At the ML-HSE06 level, orthorhombic K₂SiAs₂ (Ibam) shows a predicted band gap of 1.73 eV.
According to ML-HSE06, BaTiTeO6 (P312) has a predicted band gap of 4.10 eV.
At the ML-HSE06 level, rhombohedral Li₁₀Se₄O (R3̄m) shows a predicted band gap of 3.95 eV.
According to ML-HSE06, monoclinic barium calcium arsenide BaCa₂As₂ (Cc) has a predicted band gap of 2.08 eV.
At the ML-HSE06 level, trigonal Ag₄Li₂Ge₃I₁₂ (P3̄m1) shows a predicted band gap of 2.29 eV.
At the ML-HSE06 level, triclinic Cu₃Cr₂Se₆O₁₈ (P1̄) shows a predicted band gap of 3.17 eV.
According to ML-HSE06, Ce2MgZnN4 (Pnma) has a predicted band gap of 1.95 eV.
According to ML-HSE06, Cs2CaS2 (Ibam) has a predicted band gap of 3.70 eV.
According to ML-HSE06, rhombohedral lanthanum lutetium telluride LaLuTe₃ (R3̄) has a predicted band gap of 2.03 eV.
At the ML-DD-r2SCANH with spin-orbit coupling level, tetragonal ordered GeTe₀.₄S₁.₆ (P4̄) shows a predicted band gap of 2.86 eV.
At the ML-DD-RSH-CAM level, monoclinic B₂O₃ (Cc) shows a predicted band gap of 11.26 eV.
According to ML-HSE06, monoclinic manganese aluminum indium bromide Mn₃Al₃In₄Br₁₆ (P2₁) has a predicted band gap of 3.68 eV.
According to ML-HSE06, Sr2CrGeO6 (Fm-3m) has a predicted band gap of 1.83 eV.
At the ML-DD-r2SCANH with spin-orbit coupling level, tetragonal Ba₃SiTeSe₄ (I4/mcm) shows a predicted band gap of 2.93 eV.
According to ML-HSE06, triclinic cobalt indium vanadium oxide CoIn₇V₈O₂₈ (P1) has a predicted band gap of 1.79 eV.
According to ML-HSE06, orthorhombic ordered CsRbMg₀.₅Cd₀.₅As₂ (Pmmn) has a predicted band gap of 1.18 eV.
According to ML-HSE06, Gd2TeSF2 (P-3m1) has a predicted band gap of 1.55 eV.
At the ML-HSE06 level, trigonal Ga₅Nb₄Po₃As₅ (P3̄m1) shows a predicted band gap of 0.00 eV.
According to ML-HSE06, triclinic Bi₁₂Ag₃AlAs₉P₂ (P1) has a predicted band gap of 0.00 eV.
At the ML-HSEsol level, monoclinic Zn₈Cd₁₆TeSe₁₆S₇ (Pm) shows a predicted band gap of 1.70 eV.
According to ML-HSE06, orthorhombic InAl₄Ge₄P₃ (Cmcm) has a predicted band gap of 0.82 eV.
At the ML-HSE06 level, triclinic Bi₃Tl₁₃Sc₆TeSe₁₉ (P1) shows a predicted band gap of 1.18 eV.
At the ML-HSE06 level, monoclinic Co₆As₃S₄Br₃O₈ (P2₁) shows a predicted band gap of 3.22 eV.
At the ML-HSE06 level, monoclinic NbBaK₂SbO₇ (C2/m) shows a predicted band gap of 4.04 eV.